Estimated by a model fitted to DFT

Compound; Space group; System; Theory; Remark; Result
quartz-type GeO2; -; single Se atom replacing O and the Zn-on-Ge substitution side by side; estimated HSE06; shallow levels aren't counted; transition level above valence band (-1/-2) 3.76 eV
ZrSiO4; I41/amd; substitutional La on the Si site in the first coordination shell of an extra F atom between lattice sites; surrogate HSE06; -; complex binding energy for total charge +2 1.34 eV
α-quartz SiO2; -; Li on Si's site next to interstitial H; estimated HSE06; shallow levels aren't counted; transition level above valence band (+1/0) 1.25 eV
cubic Sc2O3; Ia-3; Te on O's site next to a vacancy of O; ML-estimated HSE06; -; charge-conserving binding energy for Te_O(+2) + v_O(+2) → Te_O–v_O(+4) 0.3 eV
zinc-blende GaP; -; vacant Ga site immediately neighbouring interstitial Mn; ML-HSE06; -; binding energy (positive if they attract) (Fermi level at the valence band's top) 1.73 eV
Ge; Fd-3m; Nb_Ge-V_Ge pair with charge 0, diamond-cubic; ML-estimated r2SCAN; -; energy barrier for diffusion (excluding formation) 1.45 eV
B4 ZnO; -; Ag on Zn's site next to Te on O's site; surrogate HSE06; shallow levels aren't counted; +4/+3 ionization level above the VBM 0.09 eV
diamond cubic Si; Fd-3m; complex of a P atom occupying a Si site and a Fe_i interstitial; surrogate HSE06; -; energy released by the reaction P_Si(+1) + Fe_i(+1) → P_Si–Fe_i(+2) -0.47 eV